CdBeGe2P4 [I-4]; ML-DFT (r2SCAN); ion-clamped dielectric constant 10.4
triclinic NiB₁₂S₁₁O₅₄ [P1, #1]; ML-DFT (r2SCAN); ion-clamped dielectric constant 3.07
monoclinic TaAlInCoS₇ [C2/c, #15]; ML-DFT (r2SCAN); ε∞ (r2SCAN) 9.9
orthorhombic Ba₃GeAs₂P₂S [P2₁2₁2₁, #19]; ML-DFT (r2SCAN); ε∞ (r2SCAN) 7.98
trigonal Sr₂(BO₃)Br [P-3m1, #164]; ML-hybrid DFT (HSE06); ion-clamped dielectric constant 2.79
orthorhombic Hf₂PoO₆ [Pnma, #62]; ML-r2SCANh; ion-clamped dielectric constant 5.10
monoclinic FrCrGeS₄ [P2₁, #4]; ML-DFT (r2SCAN); ε∞ (r2SCAN) 5.03
orthorhombic Lu₂Ta₃SbO₁₂ [Cccm, #66]; ML-DFT (r2SCAN); ion-clamped dielectric constant 5.04
triclinic C₂₈H₃₄ [P-1, #2]; ML-DFT (r2SCAN); ion-clamped dielectric constant 2.83
monoclinic NaUBr₄ [C2/m, #12]; ML-r2SCAN and r2SCAN+rVV10; ion-clamped dielectric constant 3.58
orthorhombic Cs₄La₃Mo₆ClO₂₈ [Amm2, #38]; ML-DFT (r2SCAN); ion-clamped dielectric constant 2.99
cubic Y₄Zr₃N₈ [P4₁32, #213]; ML-DFT (r2SCAN); ε∞ (r2SCAN) 8.6
monoclinic Y₂Th₄SnSe₁₂ [C2/m, #12]; ML-DFT (r2SCAN); ε∞ (r2SCAN) 6.89
triclinic La₂Cd₂InPS₅ [P-1, #2]; ML-hybrid DFT (HSE06); ion-clamped dielectric constant 6.95
orthorhombic LiH₂PO₄ [Pna2₁, #33]; ML-hybrid DFT (HSE06); ion-clamped dielectric constant 2.22
monoclinic HoBO₃ [P2₁, #4]; ML-DFT (r2SCAN); ion-clamped dielectric constant 3.39
tetragonal ZnTiO₃ [P4/mnc, #128]; ML-DFT (r2SCAN); ε∞ (r2SCAN) 5.31
triclinic Tc₃Se₄F [P-1, #2]; ML-hybrid DFT (HSE06); ion-clamped dielectric constant 10.5
triclinic W₃TeO₁₂ [P1, #1]; ML-r2SCAN and HSE06; ion-clamped dielectric constant 4.99
tetragonal AsGa₄SbS₈ [P-42m, #111]; ML-r2SCAN and r2SCAN+rVV10; ion-clamped dielectric constant 6.63
Sc2(HfO3)3 [P63/m]; ML-DFT (r2SCAN); ε∞ (r2SCAN) 3.86
Ni3(BO3)2 [Pnnm]; ML-HSE06, on the structure from r2SCAN+U; HSE06 electronic dielectric constant 3.56
tetragonal NbAsO₄ [I4₁/amd, #141]; ML-hybrid DFT (HSE06); ion-clamped dielectric constant 5.18
monoclinic Cs₂Sb₄S₇ [P2₁/c, #14]; ML-DFT (r2SCAN); ε∞ (r2SCAN) 6.64
tetragonal Sr₄Al₆CrO₁₆ [I-4, #82]; ML-DFT (r2SCAN); ion-clamped dielectric constant 2.69
LuCoO3 [Pnma]; ML-DFT (r2SCAN); ion-clamped dielectric constant 7.27
cubic AgB₅Se₈ [F-43m, #216]; ML-DFT (r2SCAN); ε∞ (r2SCAN) 8.4
PrSiBO5 [P31]; ML-DFT (r2SCAN); ion-clamped dielectric constant 3.29
Rb2PdICl3 [C2]; ML-hybrid DFT (HSE06); ion-clamped dielectric constant 2.98
trigonal Ra₂H₃Br [P-3m1, #164]; ML-hybrid DFT (HSE06); ion-clamped dielectric constant 3.68
trigonal CaBr₂·6H₂O [P321, #150]; ML-r2SCAN and r2SCAN+rVV10; ion-clamped dielectric constant 2.57
Be13C5N2 [Ia-3d]; ML-DFT (r2SCAN); ε∞ (r2SCAN) 6.44